Machine-learning estimates for real and hypothetical materials:

Calculations on MgIn on Si(111) with ML-r2SCAN with HSE06 band edges (remark: this method failed a lab check) yield an electron barrier of 0.55 eV. Calculations on tetragonal Al6NiCa (P4/mmm, no. 123) with ML-r²SCAN yield an energy of formation of -0.34 eV/atom.